Calculated results with some random noise added

* monoclinic ZrO2 in P21/c, Nb on Zr's site next to interstitial O: approximate DFT-HSE06 (remark: Nb_Zr–O_i(-3) is lower with its parts further apart; the host may rearrange around Nb_Zr–O_i(-3)) pairing energy (> 0 is attractive) for (Nb$_\text{Zr}$–O$_\text{i}$) (q = -3) formed from Nb$_\text{Zr}$ (q = -1) + O$_\text{i}$ (q = -2) -0.27 eV